Surrogate-model predictions

Task: estimate the ML-estimated r2SCAN+rVV10 result for I-42m V3S(110) on Fd-3m ZrMo2(111).
Answer: work of separation (WoS) 4.1 J m⁻²

Q: What does ML-estimated r2SCAN+rVV10 give for ThCl4(001) on a PbClF(001) substrate?
A: The work of separation (WoS) is 0.25 J m⁻².

Task: estimate the ML-estimated r2SCAN+rVV10 result for Pm-3m LaZn(100) on P63/mmc Er(0001).
Answer: work of separation (WoS) 2.45 J m⁻²

Task: estimate the ML-estimated r2SCAN+rVV10 result for WC(10-10) on a FePt(001) substrate.
Answer: work of separation (WoS) 4.95 J m⁻²

Q: What does ML-estimated r2SCAN+rVV10 give for hexagonal NbN(10-10) on a CoSi(110) substrate?
A: The work of separation (WoS) is 2.53 J m⁻².

Task: estimate the ML-estimated r2SCAN+rVV10 result for ErMg(100) on a TaSb2(10-1) substrate.
Answer: work of separation (WoS) 2.52 J m⁻²

Task: estimate the ML-estimated r2SCAN+rVV10 result for CaWO4(001) on a Cs2TeBr6(100) substrate.
Answer: work of separation (WoS) 0.24 J m⁻²

Task: estimate the ML-estimated r2SCAN+rVV10 result for PtSi(011) on a Pt2Te3(0001) substrate.
Answer: work of separation (WoS) 0.95 J m⁻²

Task: estimate the ML-estimated r2SCAN+rVV10 result for Al(100) on a Cu2CdSnTe4(001) substrate (remark: this method failed a lab check: work of separation).
Answer: work of separation (WoS) 0.92 J m⁻²

Task: estimate the ML-estimated r2SCAN+rVV10 result for CoGa3(111) on a Bi4Se3(0001) substrate.
Answer: work of separation (WoS) 0.8 J m⁻²

Q: What does ML-estimated r2SCAN+rVV10 give for corundum-type In2O3(11−20) with a Ca(001) overlayer (remark: this method failed a lab check: a work of adhesion's change between two substrates)?
A: The interfacial cleavage energy is 2.91 J m⁻².

Q: What does ML-estimated r2SCAN+rVV10 give for baddeleyite-type ZrO2(111) with a CoAl(110) overlayer (remark: this method failed a lab check: a work of adhesion's change between two substrates)?
A: The interfacial cleavage energy is 1.28 J m⁻².

Q: What does ML-estimated r2SCAN+rVV10 give for Ni(100) on a Ti2Se(100) substrate?
A: The work of separation (WoS) is 4.29 J m⁻².

Q: What does ML-estimated r2SCAN+rVV10 give for hexagonal YSi2(11-20) on a Ta(111) substrate?
A: The work of separation (WoS) is 3.35 J m⁻².

Q: What does ML-estimated r2SCAN+rVV10 give for Mo2GaC(0001) on a Cd(10-11) substrate?
A: The work of separation (WoS) is 3.07 J m⁻².

Q: What does ML-estimated r2SCAN+rVV10 give for Cmc21 Si2N2O(110) on R-3m NaScO2(0001)?
A: The work of separation (WoS) is 1.54 J m⁻².